Estimates, from a fitted model

Columns: ML-estimated static dielectric constant; ML-estimated E_g [eV]; ML-estimated Debye θ [K]
Zn3NiO4 [Fm-3m] is 16.1 3.55 513
double perovskite Nd<sub>2</sub>MnCoO<sub>6</sub> is 17.7 1.24 415
Rb<sub>3</sub>N is 8.3 1.06 103
Rb<sub>3</sub>TlMo<sub>4</sub>O<sub>15</sub> is 10.4 3.07 222
tetragonal HfZrSi<sub>2</sub>O<sub>8</sub> [I-4m2] is 11.3 7.00 645
cubic NbAg<sub>3</sub>Se<sub>4</sub> [P-43m] is 5.9 2.06 158
Ca<sub>0.99</sub>Er<sub>0.01</sub>F<sub>2.007</sub> is 6.9 11.30 508
NdIO is 12.2 4.45 203